trigonal Mg₄Ta₂O₉(0001)/tetragonal Bi₂O₂Se(101) heterojunction | ML-r2SCAN+rVV10 with HSE06 band edges | conduction-band offset (film minus the substrate) 2.9 eV